Predictions of a model fitted to DFT (not calculations).

Calculations on Mo₃La₂O₁₂ [P2/c, #13] with ML-r2SCAN yield an average electron effective mass of 5.5 mₑ.

With ML-r²SCAN+rVV10, we obtain for C₁₂H₉CdCl₂N₃ [P1̄, #2] an average electron effective mass of 5.7 mₑ.

Calculations on CdKB₃O₆ [C2/c, #15] with ML-r2SCAN yield an average electron effective mass of 0.60 mₑ.

Calculations on ThLiCsO₃ [Cmcm, #63] with ML-r2SCAN yield an average electron effective mass of 0.64 mₑ.

With ML-r²SCAN+rVV10, we obtain for C₁₂H₁₀Ho₂O₁₆ [P1̄, #2] an average electron effective mass of 4.9 mₑ.

Calculations on TiZnFeGeF10 [Cmmm] with ML-r²SCAN+U yield an average electron effective mass of 18.2 mₑ.

Calculations on MgKCsBr₄ [P2₁/m, #11] with ML-r²SCAN+rVV10 yield an average electron effective mass of 0.37 mₑ.

With ML-r²SCAN+U, we obtain for PtFe₂Sr₃O₈ [Ama2, #40] an average electron effective mass of 2.36 mₑ.

With ML-r2SCAN, we obtain for LiTiCO₇As [P2₁, #4] an average electron effective mass of 8.5 mₑ.

Calculations on C₁₇H₁₃ClBi₄O [P1̄, #2] with ML-r²SCAN+rVV10 yield an average electron effective mass of 1.94 mₑ.

Calculations on W₂ScCuO₈ [C2/c, #15] with ML-r2SCAN yield an average electron effective mass of 2.32 mₑ.

Calculations on NaCsSe [P4/nmm, #129] with ML-r²SCAN+rVV10 yield an average electron effective mass of 0.28 mₑ.

With ML-r²SCAN+rVV10, we obtain for AgZn2AlTe4 [I-42m] an average electron effective mass of 0.136 mₑ.

With ML-r2SCAN, we obtain for Pa₂FeCaO₈ [I4̄, #82] an average electron effective mass of 7.0 mₑ.

With ML-r2SCAN, we obtain for CdMgLaK₅O₆ [Pmmn, #59] an average electron effective mass of 0.51 mₑ.

Calculations on Si₈H₁₂ClN₃O [P1̄, #2] with ML-r²SCAN+rVV10 yield an average electron effective mass of 2.50 mₑ.

Calculations on BiB₃Te₆ [R3̄m, #166] with ML-HSE06+SOC yield an average electron effective mass of 0.37 mₑ.

Calculations on Mo₅Li₁₂O₁₇ [P1̄, #2] with ML-r²SCAN+U yield an average electron effective mass of 5.6 mₑ.

Calculations on Tl₂SeHBr [P2₁/m, #11] with ML-r²SCAN+rVV10 yield an average electron effective mass of 0.30 mₑ.

With ML-r²SCAN+rVV10, we obtain for Sc₂Ge₂Te₂Se₃ [Cm, #8] an average electron effective mass of 0.53 mₑ.

Calculations on Ag2MnTe2 [Ibam] with ML-r²SCAN+rVV10 yield an average electron effective mass of 0.37 mₑ.

With ML-r2SCAN, we obtain for PaInNiS₃ [Cmcm, #63] an average electron effective mass of 8.4 mₑ.

Calculations on LaCoB3O7 [Cmme] with ML-r²SCAN+U yield an average electron effective mass of 7.7 mₑ.

With ML-r²SCAN+U+rVV10, we obtain for BaBrCl [C2/m, #12] an average electron effective mass of 0.68 mₑ.

Calculations on RuSb₃O₇ [C2, #5] with ML-r²SCAN+rVV10 yield an average electron effective mass of 3.3 mₑ.

With ML-r2SCAN, we obtain for InKRb₂F₆ [P2₁/c, #14] an average electron effective mass of 0.59 mₑ.

Calculations on O8H8Br2AlN2Ga2 [P-1] with ML-r²SCAN+rVV10 yield an average electron effective mass of 1.27 mₑ.

With ML-r2SCAN, we obtain for CdLi₂P₄O₁₂ [Pnma, #62] an average electron effective mass of 0.60 mₑ.

Calculations on Rb₂HVO₃ [Pnma, #62] with ML-r2SCAN yield an average electron effective mass of 8.2 mₑ.

Calculations on RhTaS₄ [P1̄, #2] with ML-r2SCAN yield an average electron effective mass of 0.94 mₑ.

Calculations on Cs2ScAcS4 [P2/m] with ML-r²SCAN+rVV10 yield an average electron effective mass of 0.66 mₑ.

With ML-r2SCAN, we obtain for Ra4Ta2O9 [P-1] an average electron effective mass of 0.71 mₑ.